Estimates from a network trained on simulations for known or invented materials (not simulated directly).

| Compound | Space group | System | Method | Remark | Result |
|---|---|---|---|---|---|
| Ba6Ca10Si3Bi2As14 | P2/c | - | ML-HSE06 | - | estimated band gap 0.63 eV |
| amorphous Se67Zn19Al14 oxide | - | - | ML-r2SCAN | a learned potential made the glass | static dielectric constant 8.5 |
| YbGdFe6 | R-3m | - | ML-r2SCAN | - | plasma frequency 2.88 eV |
| (001) Hf2Cu2Bi2Ba2O11 surface | P4/mmm | from the bulk band edges | ML-r2SCAN | - | ionization potential 3.77 eV |
| (0001) ZnZr2TiB8 surface | P6/mmm | - | ML-r2SCAN | - | adsorption energy of CO by r2SCAN -1.20 eV |
| Ga2Cd2Te5 | C2 | - | ML-r2SCAN+rVV10 | - | formation energy -0.44 eV per atom |
| GaP0.3125Sb0.6875/InP on Ge(001) | - | - | ML-HSE06+SOC | this method failed a lab check | electron barrier from the first layer into the second -0.40 eV |
| Bi2Ce6Co | P-62m | - | ML-r2SCAN+rVV10 | - | shear modulus 27.1 GPa |
| HC9Br2N6O4 | P21/c | - | ML-HSE06 | - | estimated band gap 2.01 eV |
| Ge/Al0.1875Ga0.8125As0.75Sb0.25 interface, strained to GaAs0.5Sb0.5 (110) | - | - | ML-HSE06+SOC | this method failed a lab check | electron barrier from the first layer into the second 0.36 eV |
| GaSb/In0.375Al0.1875Ga0.4375As interface, strained to ZnSe (001) | - | - | ML-HSE06+SOC | this method failed a lab check | electron barrier from the first layer into the second -0.32 eV |
| Mn5Ca4B6N12 | P-43m | - | ML-DD-r2SCANH with spin-orbit coupling | - | estimated band gap 2.20 eV |
| HgLi2SiSe4 | Pmn21 | - | ML-HSE06 | - | estimated band gap 2.37 eV |
| AgY4Sb3Se14 | P1 | - | ML-HSE06 | - | estimated band gap 1.11 eV |
| Sr2GeTe2S2 | Ama2 | - | ML-r2SCAN and r2SCAN+rVV10 | - | electronic permittivity 6.19 |
| Y8RuSi7O28 | Cm | Y migration by the interstitial mechanism, charge: 2, path: the easiest | ML-r2SCAN on a learned potential's paths | - | migration barrier 1.77 eV |
| Fe3GaN | Cmcm | (010) surface | ML-r2SCAN | - | work function 4.52 eV |
| In2ZnSe2S2 | P1 | substitutional iron impurity at the zinc site (Fe_{Zn}) | ML-HSE06 | further charges may be stable | transition level above valence band (+1/0) 0.55 eV |
| (110) FrBH4 surface | F-43m | - | ML-r2SCAN | - | ionization potential 6.71 eV |
| Rh13Ni2 | P-1 | - | ML-r2SCAN | - | bulk modulus 262 GPa |
| non-crystalline W23.08Sr2.65Zr0.8O73.47 | - | - | ML-r2SCAN+rVV10 | a learned potential made the glass | density 5.40 g/cm³ |
| Ru3TiO6 | P6/mmm | - | ML-HSE06 | - | estimated band gap 0.00 eV |
| Cs2NaAlP2 | P2/m | at 300 K | ML-r2SCAN | - | isotopically pure lattice thermal conductivity 1.32 W/(m K) |
| Zn0.3125Cd0.6875Se/In0.5625Al0.4375As interface, strained to Zn0.5Cd0.5Se (001) | - | - | ML-HSE06+SOC | this method failed a lab check | hole barrier from the first layer into the second -0.59 eV |